# Learned estimates of DFT results for known or invented materials (not calculations)

When tetragonal AlTaO4 (space group I4_1md) is calculated with ML-r²SCAN, the bulk modulus B is 238 GPa. We ran ML-r2SCAN+rVV10 on triclinic Cs3Ac2DyTe2O4 (space group P-1) and found that its m_h* is 1.05 m₀. We ran ML-r²SCAN on BaV4S8 (space group R3m) and found that its predicted electronic band gap is 0.09 eV. When orthorhombic RbCoRhS3 (space group Cmc2_1) is calculated with ML-r2SCAN+rVV10, quasi-harmonic to first order, the r²SCAN orientation-averaged coefficient of linear thermal expansion at room temperature is 14.5 ppm/K. We ran ML-r2SCAN with HSE06 band edges on nitrogen incorporated on the selenium sublattice (N_Se) in rhombohedral Zn4SeO3 (space group R3m) (remark: further charges may be stable) and found that its acceptor ionization energy (1-/0) is 0.48 eV. When YAlWO6 (space group P-31c) is calculated with ML-r2SCAN+U (remark: without LO-TO splitting), the highest Γ-point phonon frequency is 842 cm-1. We ran ML-r2SCAN+rVV10 on a (001)-oriented tetragonal Mg2ZrS4 surface (space group P4_122) and found that its ionization potential is 6.31 eV. When trigonal YScAl4RuRh6 (space group P3m1) is calculated with ML-r²SCAN, the bulk modulus B is 176 GPa. When orthorhombic ZnVO3 (space group Cmcm) is calculated with ML-r2SCAN, quasi-harmonic to first order, the r²SCAN orientation-averaged coefficient of linear thermal expansion at room temperature is 1.4 ppm/K. We ran ML-r2SCAN+rVV10 on a-In₁₉.₄Ge₉.₁Si₈O₆₃.₄ (remark: a learned potential made the glass) and found that its E_form is -2.04 eV/atom. We ran an ML model of a dielectric-dependent hybrid with spin–orbit coupling on a KSbO3/AgNbO3 heterostructure, coherently strained to (001)-oriented LSAT (remark: this method failed a lab check) and found that its barrier height for electrons going from KSbO3 to AgNbO3 is 1.69 eV. When SrRuO3(010)/WS2(0001) is calculated with ML-r2SCAN+rVV10 (remark: this method failed a lab check), the separation work is 0.75 J/m2.